Approximate values: calculated results with some random noise added.

Within approximate HSE06, the metastable transition level below conduction band (+3/+2) for La$_\text{Zr}$–C$_\text{O}$ in HfZrO$_{4}$ (Pc, an ordered alloy) (remark: the host may rearrange around C_O–La_Zr(+3)) comes to 2.92 eV.
For the junction between the InAs layer and the underlying (001)-oriented GaSb, we find the approximate HSE06 valence band offset (InAs less GaSb) to be about -0.51 eV.
The approximate r2SCAN+rVV10 functional places the work of separation for a Na$_{2}$PtO$_{2}$(001)/HfSiO$_{4}$(110) junction at about 1.0 J/m².
Next is Si in place of Al, Ga or In at the interface of In0.5Al0.5As on In0.5Ga0.5As(001) (1.44×10¹⁴ per cm²), where approximate HSE06 puts the partition energy (inside In0.5Al0.5As less inside In0.5Ga0.5As) at 0.25 eV.
The binding energy (positive if they attract) (between neutral defects) that approximate HSE06 assigns to N$_\text{O}$–C$_\text{O}$ in monoclinic Ga$_{2}$O$_{3}$ is 2.06 eV.
Our approximate r²SCAN estimate of the vacancy formation energy for Pd migration by the vacancy mechanism in Ru (P63/mmc, hcp, on Ru's site, paired with a vacancy of Ru) is about 3.01 eV.
We consider an amorphous Ti$_{0.50}$Si$_{0.50}$ contact on Si (sample 6) with Ga in place of the Si atom at site 1 in the film (adjacent to 2 Ti and 4 Si), for which the approximate r2SCAN (Ansatz, on VASP's structure) shift of the electron barrier is about 0.1 eV.
The entry for H$_\text{i}$–P$_\text{C}$ in 4H-SiC (P6$_{3}$mc) records the approximate HSE06 transition level above valence band (+2/0) as 1.37 eV.
In approximate HSE06, the transition level above valence band (+2/+1) associated with La on Zr's site next to Ta on Zr's site in monoclinic ZrO2 (P21/c) (remark: the host may rearrange around La_Zr–Ta_Zr(+2)) is -0.05 eV.
